Surrogate-model predictions

beta-Ga2O3 (space group C2/m), Al in place of one Ga atom paired with a B atom occupying a Ga site by ML-estimated HSE06 => energy lowering upon pairing, Al_Ga(0) + B_Ga(0) → Al_Ga–B_Ga(0) 0.01 eV
alpha-quartz SiO2 (space group P3221), Na_Si substitutional defect as a nearest neighbour of one K atom in an interstitial position by ML-HSE06 => pair binding energy at total charge 0 2.65 eV
bixbyite In2O3, interstitial Na next to interstitial Na by surrogate HSE06 => stabilization energy of the pair in Na_i(+1) + Na_i(+1) → Na_i–Na_i(+2) -0.23 eV
polar orthorhombic HfO2, nearest-neighbor pair of a Cr_i interstitial and substitutional calcium on the hafnium sublattice by estimated HSE06 => binding energy (positive if they attract) (Ca_Hf(-2) + Cr_i(+2) → Ca_Hf–Cr_i(0)) 1.24 eV
3C-SiC (space group F-43m), As at a site normally held by C with S occupying one Si site as its nearest neighbour by ML-estimated HSE06 => binding energy (positive if they attract) (Fermi level at the valence band's top) -1.06 eV
alpha-Al2O3 (space group R-3c), sulfur substituting for oxygen next to tin on the aluminum site by surrogate HSE06 => complex binding energy for total charge +5 -1.45 eV
HfZrO4 (space group Pc), magnesium substituting for zirconium paired with a titanium atom occupying a hafnium site, an ordered alloy by ML-HSE06 => binding energy for Mg_Zr(-2) + Ti_Hf(-1) → Mg_Zr–Ti_Hf(-3) -0.21 eV
HfSiO4 (space group I41/amd), extra H atom between lattice sites directly beside the In_Hf substitutional defect by ML-estimated HSE06 => binding energy at E_F = the valence band's top 0.12 eV